A fitted model's guesses for materials that may not exist.

formula; space group; functional; remark; ω_max(Γ) [1/cm]
SrBr2·2H2O; C2/c; ML-r2SCANh; without LO-TO splitting; 3702
tetragonal Ba5NiO2 (barium nickel oxide); P-42_1m, no. 113; ML-DFT (r2SCAN); without LO-TO splitting; 303